Surrogate-model predictions for known or invented materials (not first-principles results):

Calculations on the (311) surface of K2AgVS4 [Fddd] (from the bulk band edges) with ML-HSE06 hybrid DFT yield an ionization energy of 5.69 eV.

Calculations on amorphous Si0.59Mg0.27Zr0.1B0.04O1.71 with ML-r2SCAN+rVV10 (remark: a learned potential made the glass) yield a tensile modulus of 82 GPa.

Calculations on LaSiF7(10-1) surface [P21/m] with ML-r2SCAN meta-GGA yield an ionization energy of 9.71 eV.

Calculations on K4SrGe2Pb4O11 [I213] with ML-r2SCAN meta-GGA yield a high-frequency relative permittivity of 3.75.